compound & space group & system & method & remark & result \\
\hline
amorphous Se51Ge30Si19 & - & - & ML-r2SCAN+D3 & a learned potential made the glass & estimated band gap Eg excluding band-tail states 1.6 eV \\
amorphous Te44Ge37As19 & - & - & ML-r2SCAN+rVV10 & a learned potential made the glass & mass density ρm 5.3 g/cc \\
Cs2TaVN4 & I-4 & (102) facet & ML-r2SCAN+rVV10 & - & valence band maximum below the vacuum level 2.9 eV \\
rhombohedral NaNbO3 & R3c & neutral O vacancy defect (VO), O-rich & ML-r²SCAN & - & E_f 6.0 eV \\
LiGeInS4 & P4_322 & (001) facet & ML-r2SCAN+rVV10 & - & valence band maximum below the vacuum level 6.2 eV \\
ErRh4Al2 & P4_2/mnm & - & ML-r²SCAN & - & ΔEf -0.9 eV/atom \\
Cr3Ni & P4/mmm & (102) facet & ML-RPBE & - & energy of oxygen adsorption with the revised Perdew–Burke–Ernzerhof (RPBE) functional -1.5 eV \\
RhIrAl4 & C2/m & - & ML-r²SCAN & - & shear modulus 104 GPa \\
Sr2Au7Ge & P-4m2 & - & ML-r²SCAN & - & ΔEf -0.5 eV/atom \\
amorphous SiO2-Ta2O5 (molar ratio 81.7:18.3) & - & - & ML-HSE06 & a learned potential made the glass & estimated Eg (with band tails) 5.3 eV \\
V5O8 & C2/m & O vacancy (Va_O) diffusion, ion charge: -2, path: the easiest & ML-r2SCAN on a learned potential's paths & - & diffusion energy barrier 0.9 eV \\
Li4Mn2TiSnO8 & P2221 & - & ML-HSE06 & - & ε_inf 3.9 \\
crystalline ZrAlN2 gate electrode on a-HfO2 & - & - & ML-r²SCAN & a learned potential made the glass; this method failed a lab check & effective work function 3.4 eV \\
monolayer antimonene/TaN(110) & - & - & ML-r2SCAN+rVV10 & - & rigid work of separation 2.5 J m-2 \\
anti-Ruddlesden–Popper Ca4Bi2O(001) on a trigonal BaMg2P2(10-11) substrate & - & - & ML-r2SCAN+rVV10 with HSE06 band edges & - & valence band offset Ev(Ca4Bi2O) − Ev(BaMg2P2) 1.3 eV \\
K3ErSn2O7 & P6_3/mcm & - & ML-r²SCAN & - & effective mass of electrons 0.4 mₑ \\
C7H14Zn2N4Se2 & P-1 & (001) facet, from the bulk band edges & ML-HSE06 & - & valence band maximum below the vacuum level 5.8 eV \\
largely disordered Rh3Sc gate electrode on a-HfO2 & - & - & ML-r²SCAN & a learned potential made the glass; this method failed a lab check & effective work function 4.2 eV \\
amorphous SnO2-GeO2-Ga2O3 (molar ratio 46:39.1:14.9) & - & - & ML-r2SCAN+rVV10 & a learned potential made the glass & modulus of elasticity 103 GPa \\
Mg3Zn15Co5ReAg18 & Cmmm & (201) facet & ML-r²SCAN & - & E_surf 1.1 J m-2 \\
Ta3S & I-42m & - & ML-r²SCAN & without LO-TO splitting & ω_max(Γ) 391 cm-1 \\
amorphous Al58Mg23Si14Ti5 oxide & - & - & ML-r²SCAN & a learned potential made the glass & energy of formation (E_form) -3.1 eV/atom \\
bilayer SrBr2O4 & - & - & ML-r2SCAN+rVV10 & this method failed a lab check & separation work 0.37 J m-2 \\
Ag2HgGeTe2S2 & C2 & Mo replacing Ge (MoGe) & an ML model of the study of a defect (r2SCAN+rVV10, against HSE06's band edges) & further charges may be stable & defect formation energy (DFE) with EF at the center of the band gap, under defect-favoring growth conditions 1.7 eV \\
monolayer MoS2 with an a-Lu2O3 overlayer & - & - & ML-r2SCAN with hybrid band edges & a learned potential made the glass; this method failed a lab check & electron tunneling barrier 3.2 eV \\
amorphous SiO2/HfO2 with an oxide layer of 75% U and 25% Zr & - & - & ML-r²SCAN & a learned potential made the glass; this method failed a lab check; the HfO2 is largely crystalline & ΔVth -0.20 V \\
Sr2Ge2S5 & P21/c & Ge on Sr's site, in the growth that favours it most & ML-r2SCAN with HSE06 band edges & further charges may be stable & ΔHf (EF = E_VBM + Eg/2) 0.7 eV \\
Ti2NbMo3SeO2 & Immm & - & ML-r2SCAN+rVV10 & without LO-TO splitting & ω_max(Γ) 502 cm-1 \\
BaMnAlGeS6 & P-1 & (011) surface, from the bulk band edges & ML-HSE06 & - & valence band maximum below the vacuum level 6.3 eV \\
Os3Lu gate electrode on a-ZrO2 & - & - & ML-r²SCAN & a learned potential made the glass & unrelaxed work of adhesion 3.6 J m-2 \\
tetragonal TiAl(110) contact to orthorhombic Sr2SnS4(100) & - & - & ML-r2SCAN+rVV10 with HSE06 band edges & this method failed a lab check & n-type Schottky barrier height 0.9 eV \\
interface of In0.5Al0.3125Ga0.1875P with In0.625Ga0.375As on a (001) GaAs substrate & - & - & ML-HSE06+SOC & this method failed a lab check & valence band offset Ev(In0.5Al0.3125Ga0.1875P) − Ev(In0.625Ga0.375As) -0.9 eV \\